Machine-learning estimates for known or invented materials.

HfSiPON glass (17.4 at.% Hf, 11.8 at.% Si, 7.8 at.% P, 33.4 at.% O and 29.6 at.% N) was studied in ML-r2SCAN with HSE06's shift (remark: a learned potential made the glass; this method failed a lab check), where its predicted Tauc gap equals 3.95 eV.

Within ML-r2SCAN with HSE06's shift, lutetium hafnium silicon oxide glass (Lu0.45Hf0.4Si0.15O1.775) (remark: a learned potential made the glass; this method failed a lab check) is found to have a predicted Tauc gap of 5.62 eV.

Si-Se-Sn glass (20 at.% Se and 8 at.% Sn, balance Si) was studied in ML-r2SCAN with HSE06's shift (remark: a learned potential made the glass; this method failed a lab check), where its predicted Tauc gap equals 1.11 eV.

Within ML-r2SCAN with HSE06's shift, hafnium lanthanum scandium oxide glass (Hf0.37La0.34Sc0.29O1.685) (remark: a learned potential made the glass; this method failed a lab check) is found to have a predicted Tauc gap of 5.41 eV.

Within ML-r2SCAN with HSE06's shift, boron silicon zirconium oxide glass (B0.49Si0.3Zr0.21O1.755) (remark: a learned potential made the glass; this method failed a lab check) is found to have a predicted Tauc gap of 5.93 eV.

Within ML-r2SCAN with HSE06's shift, amorphous Cr55La21B14Y10 oxide (remark: a learned potential made the glass; this method failed a lab check) is found to have a predicted Tauc gap of 3.93 eV.

Within ML-r2SCAN with HSE06's shift, S-Se-Sr glass (30 at.% Se and 23 at.% Sr, balance S) (remark: a learned potential made the glass; this method failed a lab check) is found to have a predicted Tauc gap of 2.08 eV.

tantalum scandium oxide glass (Ta0.91Sc0.09O2.41) was studied in ML-r2SCAN with HSE06's shift (remark: a learned potential made the glass; this method failed a lab check), where its predicted Tauc gap equals 4.69 eV.

hafnium indium boron oxide glass (Hf0.47In0.36B0.17O1.735) was studied in ML-r2SCAN with HSE06's shift (remark: a learned potential made the glass; this method failed a lab check), where its predicted Tauc gap equals 4.08 eV.

Te-Si-Ge-S glass (19 at.% Si, 14 at.% Ge and 12 at.% S, balance Te) was studied in ML-r2SCAN with HSE06's shift (remark: a learned potential made the glass; this method failed a lab check), where its predicted Tauc gap equals 0.84 eV.

aluminum lanthanum zirconium oxide glass (Al0.45La0.4Zr0.15O1.575) was studied in ML-r2SCAN with HSE06's shift (remark: a learned potential made the glass; this method failed a lab check), where its predicted Tauc gap equals 5.57 eV.

Within ML-r2SCAN with HSE06's shift, aluminum phosphorus barium oxide glass (Al0.41P0.37Ba0.22O1.76) (remark: a learned potential made the glass; this method failed a lab check) is found to have a predicted Tauc gap of 6.65 eV.

Within ML-r2SCAN with HSE06's shift, Te-Al-La glass (30 at.% Al and 13 at.% La, balance Te) (remark: a learned potential made the glass; this method failed a lab check) is found to have a predicted Tauc gap of 1.83 eV.

Within ML-r2SCAN with HSE06's shift, Co-Si-P glass (27 at.% Si and 25 at.% P, balance Co) (remark: a learned potential made the glass; this method failed a lab check) is found to have a predicted Tauc gap of 2.73 eV.

Within ML-r2SCAN with HSE06's shift, hafnium gallium aluminum oxide glass (Hf0.41Ga0.31Al0.28O1.705) (remark: a learned potential made the glass; this method failed a lab check) is found to have a predicted Tauc gap of 5.21 eV.

Within ML-r2SCAN with HSE06's shift, amorphous Ge89Mo8P3 oxide (remark: a learned potential made the glass; this method failed a lab check) is found to have a predicted Tauc gap of 4.80 eV.

amorphous As27Se47S26 was studied in ML-r2SCAN with HSE06's shift (remark: a learned potential made the glass; this method failed a lab check), where its predicted Tauc gap equals 1.70 eV.

SiAlYON glass (20.1 at.% Si, 12.9 at.% Al, 4.9 at.% Y, 52.8 at.% O and 9.3 at.% N) was studied in ML-r2SCAN with HSE06's shift (remark: a learned potential made the glass; this method failed a lab check), where its predicted Tauc gap equals 5.58 eV.

S-Ga-Nb glass (28 at.% Ga and 21 at.% Nb, balance S) was studied in ML-r2SCAN with HSE06's shift (remark: a learned potential made the glass; this method failed a lab check), where its predicted Tauc gap equals 1.88 eV.

SiGeBaON glass (29 at.% Si, 7.5 at.% Ge, 3.2 at.% Ba, 28.3 at.% O and 31.9 at.% N) was studied in ML-r2SCAN with HSE06's shift (remark: a learned potential made the glass; this method failed a lab check), where its predicted Tauc gap equals 4.39 eV.

silicon aluminum boron oxide glass (Si0.52Al0.34B0.14O1.76) was studied in ML-r2SCAN with HSE06's shift (remark: a learned potential made the glass; this method failed a lab check), where its predicted Tauc gap equals 6.73 eV.

Within ML-r2SCAN with HSE06's shift, potassium aluminum magnesium oxide glass (K0.38Al0.37Mg0.25O0.995) (remark: a learned potential made the glass; this method failed a lab check) is found to have a predicted Tauc gap of 4.38 eV.

Within ML-r2SCAN with HSE06's shift, PYBAlON glass (26.6 at.% P, 3.1 at.% Y, 2.8 at.% B, 2.1 at.% Al, 39.3 at.% O and 26.2 at.% N) (remark: a learned potential made the glass; this method failed a lab check) is found to have a predicted Tauc gap of 5.26 eV.

amorphous Zr53Lu28Si19 oxide was studied in ML-r2SCAN with HSE06's shift (remark: a learned potential made the glass; this method failed a lab check), where its predicted Tauc gap equals 5.32 eV.

Se-Sb-As-Hf glass (30 at.% Sb, 30 at.% As and 8 at.% Hf, balance Se) was studied in ML-r2SCAN with HSE06's shift (remark: a learned potential made the glass; this method failed a lab check), where its predicted Tauc gap equals 0.86 eV.

Within ML-r2SCAN with HSE06's shift, Hf-Zr-Ti-O glass (cation ratio Hf:Zr:Ti = 62:23:15) (remark: a learned potential made the glass; this method failed a lab check) is found to have a predicted Tauc gap of 4.39 eV.

Within ML-r2SCAN with HSE06's shift, hafnium indium oxide glass (Hf0.82In0.18O1.91) (remark: a learned potential made the glass; this method failed a lab check) is found to have a predicted Tauc gap of 4.75 eV.

Within ML-r2SCAN with HSE06's shift, AlBCaON glass (31.3 at.% Al, 8.1 at.% B, 3.4 at.% Ca, 46.3 at.% O and 10.9 at.% N) (remark: a learned potential made the glass; this method failed a lab check) is found to have a predicted Tauc gap of 5.25 eV.

amorphous Si57K35P5Mg3 oxide was studied in ML-r2SCAN with HSE06's shift (remark: a learned potential made the glass; this method failed a lab check), where its predicted Tauc gap equals 6.08 eV.

amorphous Si60B25Al15 oxide was studied in ML-r2SCAN with HSE06's shift (remark: a learned potential made the glass; this method failed a lab check), where its predicted Tauc gap equals 7.48 eV.

amorphous Bi72Ta22Lu6 oxide was studied in ML-r2SCAN with HSE06's shift (remark: a learned potential made the glass; this method failed a lab check), where its predicted Tauc gap equals 3.49 eV.

Te-Ca-Se glass (21 at.% Ca and 12 at.% Se, balance Te) was studied in ML-r2SCAN with HSE06's shift (remark: a learned potential made the glass; this method failed a lab check), where its predicted Tauc gap equals 0.94 eV.